A fitted model's guesses for known or invented materials.

At the ML-r2SCAN level, a (112)-oriented surface of calcium aluminum thorium oxide CaAl2ThO6 (P4/mmm) shows a surface energy of 1.6 J/m2. According to ML-r2SCAN, a (001)-oriented surface of Hf6C2Ag5 (C2/m) has a surface energy of 1.0 J/m2.